Surrogate-model predictions

With estimated r2SCAN+rVV10, we obtain for P63/mmc Hf(0001) on Fd-3m HfMo2(100) a work of separation of 4.37 J/m². Calculations on P42/mnm MoO2(101) on P63/mmc Zr(0001) with estimated r2SCAN+rVV10 yield a work of separation of 4.42 J/m². Calculations on C2/c MgGeO3(11-1) on a R-3m CuAlO2(01-12) substrate with estimated r2SCAN+rVV10 yield a work of separation of 0.87 J/m². Calculations on Fm-3m MgO(100) on a Fm-3m K2Te(111) substrate with estimated r2SCAN+rVV10 yield a work of separation of 0.28 J/m². Calculations on P6/mmm YCu5(11-21) on a Cmcm BaPd(010) substrate with estimated r2SCAN+rVV10 yield a work of separation of 1.71 J/m². Calculations on Pm-3n Mo3Ge(100) on a Fm-3m LuN(100) substrate with estimated r2SCAN+rVV10 (remark: this method failed a lab check: work of separation) yield a work of separation of 2.5 J/m². Calculations on P63/mmc Mg(10-11) on Fm-3m NbN(100) with estimated r2SCAN+rVV10 yield a work of separation of 1.78 J/m². With estimated r2SCAN+rVV10, we obtain for P63/mmc AuSn(10-10) on Pm-3m LaSn3(111) a work of separation of 1.27 J/m². Calculations on Fm-3m Rh(111) on a R-3m RbDyS2(10-11) substrate with estimated r2SCAN+rVV10 (remark: this method failed a lab check: work of separation) yield a work of separation of 1.29 J/m². Calculations on P6/mmm ThIr5(0001) on C2/m MnPS3(001) with estimated r2SCAN+rVV10 (remark: this method failed a lab check: work of separation) yield a work of separation of 1.78 J/m². Calculations on P21/c NdPO4(010) on a P4/nmm SnO(001) substrate with estimated r2SCAN+rVV10 yield a work of separation of 0.26 J/m². Calculations on Imm2 SrSi6N8(110) on a P63mc AlN(10-10) substrate with estimated r2SCAN+rVV10 yield a work of separation of 2.05 J/m². Calculations on Pm-3m HfIr3(111) on P42/mnm MoO2(101) with estimated r2SCAN+rVV10 yield a work of separation of 3.39 J/m². Calculations on Cmcm Pd3Te2(010) on Fm-3m LiCl(100) with estimated r2SCAN+rVV10 (remark: this method failed a lab check: work of separation) yield a work of separation of 0.39 J/m². With estimated r2SCAN+rVV10, we obtain for R-3m Pt2Te3(0001) on a P63/mmc Ru(10-10) substrate a work of separation of 2.16 J/m². Calculations on Pnma TiB(001) on a P6/mmm TiB2(10-11) substrate with estimated r2SCAN+rVV10 yield a work of separation of 3.79 J/m². Calculations on R-3m Y2C(10-14) on a P4/mbm Hf3Ge2(100) substrate with estimated r2SCAN+rVV10 yield a work of separation of 2.44 J/m². Calculations on P63/mmc Mg(10-10) on F-43m ZnSe(111)B with estimated r2SCAN+rVV10 (remark: this method failed a lab check: work of separation) yield a work of separation of 1.06 J/m². With estimated r2SCAN+rVV10, we obtain for Im-3m Nb(110) on a Pa-3 RuTe2(110) substrate (remark: this method failed a lab check: work of separation) a work of separation of 3.05 J/m². Calculations on P63/mmc Ti(0001) on a R-3c Ni3C(01-12) substrate with estimated r2SCAN+rVV10 yield a work of separation of 5.25 J/m². With estimated r2SCAN+rVV10, we obtain for Fm-3m YB12(110) on F-43m ZnTe(110) (remark: this method failed a lab check: work of separation) a work of separation of 1.21 J/m². Calculations on P63/mmc Ho(0001) on a Pnma Sr2Ge(001) substrate with estimated r2SCAN+rVV10 (remark: this method failed a lab check: work of separation) yield a work of separation of 1.38 J/m². With estimated r2SCAN+rVV10, we obtain for the WO2(100) (tugarinovite structure)/K(110) interface (remark: this method has passed no lab check, and failed one on pairs that react) a work of separation of 0.83 J/m². Calculations on P6322 Ni3N(10-11) on Fm-3m Ca(110) with estimated r2SCAN+rVV10 yield a work of separation of 2.87 J/m².